# Properties predicted by machine learning for real and hypothetical materials

compound & space group & method & result \\
\hline
Al3Ge2NiZr3 & P-62m & ML-r2SCAN & Poisson ratio 0.273 \\
Lu2O5Zr & P2_1/c & ML-r²SCAN shifted to the HSE06 gap & Abbe number 43.5 \\